Estimates, from a fitted model

For each compound: ML-estimated heat conductivity [W/mK]; ML-estimated temperature of fusion [K]; ML-estimated Debye temperature [kelvin]; ML-estimated Young's modulus [GPa]
RbTe<sub>2</sub>Tl | 0.54, 825, 124, 24.9
Ca<sub>2.8</sub>Ba<sub>0.08</sub>Fe<sub>0.09</sub>Mn<sub>0.03</sub>Al<sub>2</sub>Si<sub>3</sub>O<sub>12</sub> | 6.4, 1922, 795, 253
CsSbS<sub>0.5</sub>Se<sub>1.5</sub> | 0.58, 824, 129, 20.8
C2Ca0.9878Fe0.005Mg0.984Mn0.003O6Sr0.0202 [R-3] | 5.5, 1313, 576, 117
Mo<sub>3</sub>Sb<sub>4</sub>Zr<sub>3</sub> [I-43d, no. 220] | 4.67, 2008, 322, 181
AsBaNa | 1.36, 1372, 228, 50
Bi<sub>2</sub>Mg<sub>2</sub>Pr [P-3m1, no. 164] | 3.63, 1302, 216, 65
Ti8TaS8 | 4.29, 2021, 512, 211
Ba<sub>4</sub>O<sub>10</sub>Zr<sub>3</sub> | 2.79, 2498, 479, 191
CsCu<sub>2</sub>Se<sub>3</sub> | 4.05, 912, 169, 32.0
Ag<sub>2</sub>S<sub>8</sub>W<sub>3</sub> | 2.20, 1349, 240, 86
K2GeSe3 | 0.94, 854, 168, 21.1
W3Te4Br | 2.83, 1290, 136, 42.0
CeISe | 1.08, 1592, 176, 47.2
Ga<sub>5</sub>O<sub>12</sub>Pr<sub>3</sub> | 6.4, 1969, 500, 196
EuFe<sub>2</sub>As<sub>1.3</sub>P<sub>0.7</sub> | 3.11, 1428, 268, 104
Gd<sub>2</sub>Lu<sub>2</sub>O<sub>21</sub>Si<sub>6</sub>Tb<sub>2</sub> | 3.07, 2078, 463, 164
ZrNi<sub>0.96</sub>Pt<sub>0.04</sub>Sn | 9.2, 1719, 392, 175
RbPt<sub>2</sub>Se<sub>0.6</sub>S<sub>2.4</sub> | 2.21, 1169, 161, 36.8
CuSb0.25Bi0.75S2 | 0.56, 904, 228, 61
CrS<sub>3</sub>Zr [C2/m, no. 12] | 1.91, 1576, 320, 82
I<sub>9</sub>KLi<sub>4</sub>Zn<sub>2</sub> | 0.60, 646, 126, 16.0
Cl<sub>11</sub>Cs<sub>3</sub>Li<sub>2</sub>Sb<sub>2</sub> | 0.362, 682, 165, 19.8
Be<sub>3</sub>LaP<sub>3</sub> | 6.4, 1815, 511, 144
TeOs2O6 | 5.6, 1412, 355, 181
AgBrF6 | 0.71, 357, 171, 18.5
Cs2KBiBr6 [Fm-3m] | 0.318, 922, 125, 18.6
Lu3Ga5O12 | 7.4, 2114, 505, 234
BaBiFS<sub>3</sub>Sr | 0.78, 1401, 231, 61
Al2Se0.6O2.4 [R-3c] | 8.1, 1891, 665, 224
Nd<sub>5</sub>O<sub>9</sub> | 3.64, 2399, 378, 148
Ba<sub>0.2008</sub>Ca<sub>0.8032</sub>Mg<sub>0.982</sub>Mn<sub>0.003</sub>Fe<sub>0.011</sub>C<sub>2</sub>O<sub>6</sub> [R-3, no. 148] | 4.15, 1277, 536, 110